Machine-learning estimates, not calculations

cubic HoTl (100) on an orthorhombic Ba3P4 (110) substrate by ML-predicted r2SCAN+rVV10 (remark: this method failed a lab check: work of separation) -> ideal work of separation (W_sep) 1.82 J/m2
cubic MgAg (100) on a hexagonal Pt2Si3 (0001) substrate by ML-predicted r2SCAN+rVV10 -> ideal work of separation (W_sep) 2.53 J/m2
Fm-3m Al(100) on P6422 TaSi2(0001) by ML-predicted r2SCAN+rVV10 -> ideal work of separation (W_sep) 2.96 J/m2
rutile-type IrO2 (110) on a rhombohedral Bi2Te2S (0001) substrate by ML-predicted r2SCAN+rVV10 (remark: this method failed a lab check: work of separation) -> ideal work of separation (W_sep) 0.64 J/m2
full-Heusler Co2FeAl (110) on a cubic ZnGa2O4 (100) substrate by ML-predicted r2SCAN+rVV10 (remark: this method failed a lab check: work of separation) -> ideal work of separation (W_sep) 2.43 J/m2
cubic YZn (100) on a cubic HfW2 (100) substrate by ML-predicted r2SCAN+rVV10 -> ideal work of separation (W_sep) 3.88 J/m2
orthorhombic SrBi2Ta2O9 (100) on a B1 LiF (100) substrate by ML-predicted r2SCAN+rVV10 -> ideal work of separation (W_sep) 0.6 J/m2
orthorhombic ZnSiN2 (010) on a rhombohedral AlF3 (01-12) substrate by ML-predicted r2SCAN+rVV10 -> ideal work of separation (W_sep) 1.56 J/m2
hexagonal MgB2 (10-11) on a cubic YbHg (100) substrate by ML-predicted r2SCAN+rVV10 -> ideal work of separation (W_sep) 2.01 J/m2
hexagonal CuS (0001) on an α-Bi2Ti4O11 (201) substrate by ML-predicted r2SCAN+rVV10 (remark: this method failed a lab check: work of separation) -> ideal work of separation (W_sep) 0.64 J/m2
orthorhombic Ag3PS4 (010) on a cubic Cs2SnCl6 (111) substrate by ML-predicted r2SCAN+rVV10 -> ideal work of separation (W_sep) 0.27 J/m2
I4/mmm Gd2BiO2(001) on Cmcm ZrSi(010) by ML-predicted r2SCAN+rVV10 -> ideal work of separation (W_sep) 2.24 J/m2